Machine-learning estimates for real and hypothetical materials

Task: estimate the ML-DFT (r2SCAN) result for Sc3Ti (Imm2).
Answer: luminous transmittance T_lum for a 10 nm thin film 22 %

Q: What does ML-DFT (r2SCAN) give for Cd₅Mg₂Pt₅ (C2/m, monoclinic)?
A: The luminous transmittance T_lum for a 10 nm thin film is 33 %.

Q: What does ML-DFT (r2SCAN) give for ordered Al₀.₅In₀.₅Ni₁₄Sn (P4̄3n, cubic)?
A: The luminous transmittance T_lum for a 10 nm thin film is 23 %.

Q: What does ML-DFT (r2SCAN) give for AsBZr₂ (R3̄m, rhombohedral)?
A: The luminous transmittance T_lum for a 10 nm thin film is 29 %.

Q: What does ML-r²SCAN+rVV10 give for Ba5Sm3Y2Cu5 (Pm)?
A: The luminous transmittance T_lum for a 10 nm thin film is 37 %.

Q: What does ML-DFT (r2SCAN) give for C₃Ca₁₈Li₆Pd₁₁ (P4₃32, cubic)?
A: The luminous transmittance T_lum for a 10 nm thin film is 41 %.

Task: estimate the ML-DFT (r2SCAN) result for Ba₃Mg₄Zn₄ (Cmcm, orthorhombic).
Answer: luminous transmittance T_lum for a 10 nm thin film 32 %

Task: estimate the ML-DFT (r2SCAN) result for CaCuZn11 (C2/m).
Answer: luminous transmittance T_lum for a 10 nm thin film 16 %